A fitted model's guesses for possibly hypothetical materials:

| crystal | symmetry | method | remark | result |
|---|---|---|---|---|
| 1L PtTe2 supported on Pd(111) | - | ML-r2SCAN+rVV10 | - | rigid work of separation 1.93 J/m² |
| Cs2GdBr5 | C2/c | ML-r2SCAN+rVV10 | - | conduction-band effective mass 32 m₀ |
| glassy Ga17Te83 | - | an ML model of a learned potential | - | density (d) 5.53 g/cc |
| VCa12As23 | P1, no. 1 | ML-r²SCAN | - | formation enthalpy -0.90 eV/atom |
| In0.5Ga0.5As0.9375P0.0625–InAlAs (In fraction 0.5625) heterointerface grown on AlAs(001) | - | ML-HSE06 + spin-orbit coupling | this method failed a lab check | valence band offset E_v(In0.5Ga0.5As0.9375P0.0625) − E_v(In0.5625Al0.4375As) 0.19 eV |
| amorphous Bi2O3 on monolayer WSe2 | - | ML-r2SCAN with hybrid band edges | a learned potential made the glass; this method failed a lab check | conduction band offset E_c(Bi2O3) − E_c(WSe2) 0.37 eV |
| Sr3Ca2Mg4Mo3N12 | I-42m | ML-r²SCAN | - | bulk modulus K 97 GPa |
| MgF2(110) (rutile type)/Pd(001) interface | - | ML-r2SCAN+rVV10 | this method failed a lab check | interfacial work of separation 0.64 J/m² |